Surrogate-model predictions

| compound | case | method | remark | (2-/0) CTL above the VBM [eV] |
|---|---|---|---|---|
| antiferrodistortive SrTiO3 | Si_Sr-V_Sr associate | ML-DFT-HSE06 | shallow levels aren't counted | 3.13 |